the radium yttrium gold sulfide RaYAuS₃ (Cmcm, #63) was studied in ML-r2SCAN+rVV10, without spin-orbit coupling, averaged at 300 K, over all directions, where its ⟨m_h*⟩ equals 0.78 mₑ.
KPSeN₂ (Immm, #71) was studied in ML-r2SCAN+rVV10, where its effective mass of a hole (m*_h) equals 0.98 mₑ.
RbNaZn2P2 (P-3m1) was studied in ML-r²SCAN, where its effective mass of a hole (m*_h) equals 0.46 mₑ.
ZnS₂O₅ (Pbcn, #60) was studied in ML-r²SCAN, where its effective mass of a hole (m*_h) equals 1.91 mₑ.
Fr2AgScCl6 (Fm-3m) was studied in ML-r2SCAN+rVV10, where its effective mass of a hole (m*_h) equals 1.31 mₑ.
the copper magnesium indium fluoride CuMg₇In₈F₄₀ (P1̄, #2) was studied in ML-r²SCAN, where its effective mass of a hole (m*_h) equals 43 mₑ.
Within ML-r²SCAN, LaIn3O6 (Cmcm) is found to have an effective mass of a hole (m*_h) of 2.55 mₑ.
Mg₂Ge₂AsP₃ (C2, #5) was studied in ML-r²SCAN, where its effective mass of a hole (m*_h) equals 0.44 mₑ.
LaInCl4 (P63) was studied in ML-r2SCAN+rVV10, where its effective mass of a hole (m*_h) equals 2.10 mₑ.
Within ML-r2SCAN+rVV10, Rb₄Ba₂CdI₈Cl₂ (Pmc2₁, #26) is found to have an effective mass of a hole (m*_h) of 3.11 mₑ.
Within an ML model of a calculation of effective masses (r2SCAN on HSE06's structure, without spin-orbit coupling), HfGeO4 (I41/a) is found to have a ⟨m_h*⟩ of 3.5 mₑ.
B₂SeSO₈ (P1, #1) was studied in ML-r²SCAN, where its effective mass of a hole (m*_h) equals 6.3 mₑ.